Predictions of a model fitted to DFT for materials that may not exist.

At the ML-DFT (r2SCAN) level, Mg3HfIr4 (space group R-3m) shows an imaginary part of the interband dielectric function at 5 eV of 10.
According to ML-DFT (r2SCAN), Sc2Pt8Ga (space group Immm) has an imaginary part of the interband dielectric function at 5 eV of 9.
According to ML-DFT (r2SCAN), Na2TcPb (space group No. 216) has an imaginary part of the interband dielectric function at 5 eV of 4.9.
At the ML-DFT (r2SCAN) level, Sr2Ni2AsP (space group No. 187) shows an imaginary part of the interband dielectric function at 5 eV of 5.4.
According to ML-DFT (r2SCAN), BaMgPt2Ga2 (space group No. 164) has an imaginary part of the interband dielectric function at 5 eV of 5.6.
According to ML-DFT (r2SCAN), La2ZrCr2Pd17Au6 (space group No. 42) has an imaginary part of the interband dielectric function at 5 eV of 7.0.
According to ML-DFT (r2SCAN), Ca5MgCu (space group P4/mmm) has an imaginary part of the interband dielectric function at 5 eV of 2.7.
At the ML-DFT (r2SCAN) level, Nb3CrAl2C2 (space group P3m1) shows an imaginary part of the interband dielectric function at 5 eV of 12.
According to ML-r²SCAN+rVV10, La2SnAs4 (space group No. 115) has an imaginary part of the interband dielectric function at 5 eV of 10.
According to ML-DFT (r2SCAN), HfScSi (space group No. 38) has an imaginary part of the interband dielectric function at 5 eV of 9.
At the ML-DFT (r2SCAN) level, ScRh3Si2 (space group No. 65) shows an imaginary part of the interband dielectric function at 5 eV of 9.
At the ML-DFT (r2SCAN) level, La4ZnCo2Ge8 (space group No. 131) shows an imaginary part of the interband dielectric function at 5 eV of 10.
At the ML-DFT (r2SCAN) level, YCuSn3 (space group No. 107) shows an imaginary part of the interband dielectric function at 5 eV of 6.1.
At the ML-DFT (r2SCAN) level, HfPd2CuAu (space group No. 11) shows an imaginary part of the interband dielectric function at 5 eV of 9.
According to ML-DFT (r2SCAN), MgInAl2 (space group No. 99) has an imaginary part of the interband dielectric function at 5 eV of 1.0.
At the ML-DFT (r2SCAN) level, Pd4Cu5Ag (space group P4/mmm) shows an imaginary part of the interband dielectric function at 5 eV of 5.2.
At the ML-DFT (r2SCAN) level, La2Ag4Ni3 (space group No. 69) shows an imaginary part of the interband dielectric function at 5 eV of 6.0.
At the ML-DFT (r2SCAN) level, Sr5Ta2CN3 (space group No. 164) shows an imaginary part of the interband dielectric function at 5 eV of 3.4.
At the ML-DFT (r2SCAN) level, ordered Sr0.5Ca0.5Ir (space group No. 187) shows an imaginary part of the interband dielectric function at 5 eV of 6.4.
According to ML-DFT (r2SCAN), ZrNbY (space group P4/nmm) has an imaginary part of the interband dielectric function at 5 eV of 8.0.
According to ML-r²SCAN+rVV10, Y6Be2Sb5Te2O (space group No. 5) has an imaginary part of the interband dielectric function at 5 eV of 10.
At the ML-DFT (r2SCAN) level, HfPdNiAl (space group No. 216) shows an imaginary part of the interband dielectric function at 5 eV of 12.
At the ML-DFT (r2SCAN) level, YRhCu2 (space group No. 160) shows an imaginary part of the interband dielectric function at 5 eV of 5.9.
According to ML-r²SCAN+rVV10, Ca2ZnN (space group Cmcm) has an imaginary part of the interband dielectric function at 5 eV of 3.7.